Machine-learning estimates, not calculations

Crystal  Functional  Remark  W_sep [J/m^2]
α-Pt2Si(112) on top of hexagonal Cd(0001)  ML-estimated r²SCAN+rVV10  -  2
bcc Mo(100) on top of cubic TmMg(110)  ML-estimated r²SCAN+rVV10  -  3.5
Zr(0001) on TaN-terminated Ta2N(11−21)  ML-estimated r²SCAN+rVV10  this method has passed no lab check, and failed one on pairs that react  4.4
rhombohedral BaGeF6(11-20) on top of cubic YN(100)  ML-estimated r²SCAN+rVV10  -  0.8
tetragonal Ta2Si(101) on top of tetragonal Nb3B2(100)  ML-estimated r²SCAN+rVV10  -  4.3
P63/mmc Be(10-11) on I-42d CuInSe2(110)  ML-estimated r²SCAN+rVV10  this method failed a lab check: work of separation  1.3
orthorhombic YGe3(010) on top of orthorhombic BaZnF4(110)  ML-estimated r²SCAN+rVV10  this method failed a lab check: work of separation  2.1
P-6m2 ZrTe(10-10) on Pm-3m HfRu(110)  ML-estimated r²SCAN+rVV10  -  1.8
monoclinic Pt3Si(10-1) on top of tetragonal Zr3Si(110)  ML-estimated r²SCAN+rVV10  -  5.1
trigonal Ti3O(0001) on top of fluorite-type HgF2(111)  ML-estimated r²SCAN+rVV10  this method failed a lab check: work of separation  6.4
SiO2(101) [I-42d] on top of trigonal SrMg2Bi2(10-11)  ML-estimated r²SCAN+rVV10  -  1.7
CsCl-type NdHg(111) on top of rutile IrO2(101)  ML-estimated r²SCAN+rVV10  -  4